Surrogate-model predictions

We ran surrogate r2SCAN+rVV10 on the fcc Th(111)/hexagonal PbI₂(0001) [4H polytype] interface (remark: this method failed a lab check: work of separation) and found that its work of separation is 0.78 J/m².
We ran surrogate r2SCAN+rVV10 on C2/c NdNbO4(010) on I4/mmm Ba2ZnN2(101) and found that its work of separation is 0.63 J/m².